Machine-learning estimates, not calculations

ML-predicted r²SCAN+rVV10 predicts that a NiSb2(010)/ZrSi(010) stack has an ideal work of separation of 1.25 J/m^2.

ML-predicted r²SCAN+rVV10 predicts that a Ti5Al2C3(0001)/Zr5Si3(0001) stack has an ideal work of separation of 4.01 J/m^2.